# Predictions of a model fitted to DFT

We ran ML-r²SCAN+rVV10 on glassy Si<sub>22</sub>N<sub>47</sub>H<sub>31</sub> (at.%, 1.965 g/cm3) (remark: a learned potential made the glass) and found that its formation energy per atom (E<sub>form</sub>) is -0.78 eV per atom.

When a bilayer of NaNbCl<sub>6</sub> is calculated with ML-r²SCAN+rVV10 (remark: this method failed a lab check), the reversible work of separation per unit interface area is 0.219 J m⁻².

We ran ML-r²SCAN on FeMnSi<sub>5</sub> (space group No. 11) and found that its enthalpy of formation is -0.13 eV per atom.

When the (043) surface of K2Mg11Cd4Te16 (space group Cm) is calculated with ML-r²SCAN, the surface formation energy is 0.31 J m⁻².

We ran ML-r²SCAN with hybrid band edges on a Ta<sub>0.8</sub>Nd<sub>0.2</sub>O<sub>2.3</sub>/1L WSe<sub>2</sub> gate stack (remark: a learned potential made the glass; this method failed a lab check; 4f levels left out) and found that its electron barrier from WSe<sub>2</sub> into Ta<sub>0.8</sub>Nd<sub>0.2</sub>O<sub>2.3</sub> is 0.70 eV.

When the In<sub>0.375</sub>Al<sub>0.625</sub>As–In<sub>0.0625</sub>Ga<sub>0.9375</sub>Sb heterointerface (substrate: GaSb(001)) is calculated with ML-HSE06 + SOC (remark: this method failed a lab check), the electron barrier from In<sub>0.375</sub>Al<sub>0.625</sub>As into In<sub>0.0625</sub>Ga<sub>0.9375</sub>Sb is 0.14 eV.

We ran ML-r²SCAN+rVV10 on the (0001) facet of Sn<sub>3</sub>As<sub>2</sub>O<sub>6</sub> (space group No. 166) (from the bulk band edges) and found that its ionisation energy is 5.01 eV.

We ran ML-r²SCAN+rVV10, quasi-harmonic to first order on Bi<sub>2</sub>YAcS<sub>6</sub> (space group No. 11) and found that its r²SCAN orientation-averaged coefficient of linear thermal expansion at room temperature is 10.6 10⁻⁶/K.

We ran ML-r²SCAN+rVV10 on cubic ZrOS (110)/rhombohedral MgCN<sub>2</sub> (01-12) (remark: this method failed a lab check) and found that its work of separation (WoS) is 0.83 J m⁻².

When the ZrC (100)/1L GaS contact is calculated with ML-r²SCAN+rVV10, the unrelaxed work of adhesion is 0.50 J m⁻².

When N on O's site in LiGaW2O8 (space group P2/c) (in the growth that favours it most) is calculated with ML-r²SCAN with HSE06 band edges (remark: further charges may be stable), the formation energy ΔE<sub>f</sub> with the Fermi level at the center of the bandgap is 2.71 eV.

When TiNb<sub>8</sub>B<sub>3</sub>Ir<sub>21</sub> (space group No. 123) is calculated with ML-r²SCAN (remark: without LO-TO splitting), the highest phonon wavenumber at q = 0 (without LO–TO splitting) is 485 1/cm.

When Co<sub>3</sub>Mo<sub>2</sub>MgSb<sub>3</sub> (space group No. 44) is calculated with ML-r²SCAN, the modulus of rigidity is 81 GPa.

We ran ML-r²SCAN on crystalline Nb3MgN4 on amorphous ZrO2 (remark: a learned potential made the glass) and found that its unrelaxed W<sub>sep</sub> is 2.19 J m⁻².

We ran ML-r²SCAN on glassy GeO<sub>1.106</sub>N<sub>0.596</sub> (remark: a learned potential made the glass) and found that its formation energy per atom (ΔE<sub>f</sub>) is -1.49 eV per atom.

When amorphous Ge0.6Ga0.4O1.1N0.47 on GaN is calculated with ML-r²SCAN with hybrid band edges (remark: a learned potential made the glass; this method failed a lab check), the electron barrier from GaN into Ge<sub>0.6</sub>Ga<sub>0.4</sub>O<sub>1.1</sub>N<sub>0.47</sub> is 0.57 eV.